Estimates, from a fitted model

For each compound: ML-estimated band gap [electron volts]; ML-estimated linear coefficient of thermal expansion [ppm/K]; ML-estimated enthalpy of formation from the elements [eV atom⁻¹]; ML-estimated Debye characteristic temperature [K]
Na0.75K0.25SbO3: 3.65 16.9 -1.9 420
Sb0.16Bi0.84SeI: 1.34 22.9 -0.34 130
Cs3Bi0.84Sb1.16Br9: 2.39 34.0 -1.3 130
Cu1.8048V0.1152O0.78N0.3: 1.57 11.2 -0.47 270
tetragonal AgGaSnS4 [No. 82]: 2.40 8.2 -0.59 230
KSmTe4: 0.90 21.4 -1.1 180
Ba3Cr0.03Mo0.97NbO8.5: 3.23 12.6 -3.0 320
Sn0.95Ge0.05Se: 0.85 16.3 -0.44 190